At the ML-PBEsol with spin–orbit coupling level, Zn3NiPd4S8 (R-3m, No. 166) shows a phonon-limited resistivity at 300 K of 61 μΩ cm.

According to ML-PBEsol, YGeGa (Cmcm) has a phonon-limited resistivity at 300 K of 22.2 μΩ cm.

At the ML-r2SCAN level, Pt3CdZn4 (I4/mmm, No. 139) shows a phonon-limited resistivity at 300 K of 6.4 μΩ cm.

According to ML-PBEsol, YFePd3B (P-1, No. 2) has a phonon-limited resistivity at 300 K of 45.8 μΩ cm.

According to ML-PBEsol, Tm2PbTe (R-3m) has a phonon-limited resistivity at 300 K of 27.1 μΩ cm.

According to ML-r2SCAN, Hf2Pd (I4/mmm) has a phonon-limited resistivity at 300 K of 16.8 μΩ cm.

According to ML-PBEsol with spin–orbit coupling, YNi2 (Immm, No. 71) has a phonon-limited resistivity at 300 K of 23.4 μΩ cm.

At the ML-PBEsol with spin–orbit coupling level, HfIn (Pm-3m, No. 221) shows a phonon-limited resistivity at 300 K of 19.7 μΩ cm.

At the ML-PBEsol with spin–orbit coupling level, NpTc2 (P63/mmc) shows a phonon-limited resistivity at 300 K of 110 μΩ cm.

According to ML-r2SCAN, ZnZr3N4 (P63/mmc) has a phonon-limited resistivity at 300 K of 98 μΩ cm.

According to ML-r2SCAN, Mg8Sc7Al2Sn2 (Pmm2, No. 25) has a phonon-limited resistivity at 300 K of 43.4 μΩ cm.

According to ML-PBEsol, Mg2SiB2 (P-6m2, No. 187) has a phonon-limited resistivity at 300 K of 9.2 μΩ cm.

At the ML-r2SCAN level, Cu6AlSn (Amm2, No. 38) shows a phonon-limited resistivity at 300 K of 6.5 μΩ cm.

At the ML-r2SCAN level, Zr2Ti3V5Co5 (P2) shows a phonon-limited resistivity at 300 K of 120 μΩ cm.

According to ML-r2SCAN, CdIr3B2 (P6222) has a phonon-limited resistivity at 300 K of 24.4 μΩ cm.

According to ML-PBEsol, Ca2Ni2Pt (Immm, No. 71) has a phonon-limited resistivity at 300 K of 14.7 μΩ cm.

According to ML-r2SCAN, LiSrNiAl (C2, No. 5) has a phonon-limited resistivity at 300 K of 25.2 μΩ cm.

At the ML-r2SCAN level, Er4HfS2 (Cmcm) shows a phonon-limited resistivity at 300 K of 108 μΩ cm.

According to ML-r2SCAN, YMo2N5 (Imma, No. 74) has a phonon-limited resistivity at 300 K of 70 μΩ cm.

According to ML-r2SCAN, CeTh3C4 (P-43m, No. 215) has a phonon-limited resistivity at 300 K of 90 μΩ cm.

At the ML-PBEsol with spin–orbit coupling level, AuGe2Si2 (R3, No. 146) shows a phonon-limited resistivity at 300 K of 49 μΩ cm.

At the ML-PBEsol level, SrAu2Sb2 (P2_1/m, No. 11) shows a phonon-limited resistivity at 300 K of 40.3 μΩ cm.

At the ML-r2SCAN level, Ta2W3 (P4/mmm, No. 123) shows a phonon-limited resistivity at 300 K of 5.4 μΩ cm.

According to ML-r2SCAN, LaAu2 (I4/mmm) has a phonon-limited resistivity at 300 K of 16.7 μΩ cm.